Calculated results with some random noise added

formula & space group & case & functional & remark & charge-state transition level (2−/4−) referenced to the VBM [eV] \\
\hline
monoclinic HfO2 & P21/c & Ca on Hf's site next to Ca on Hf's site & approximate HSE06 & the host may rearrange around Ca_Hf–Ca_Hf(-2) & 2.2 \\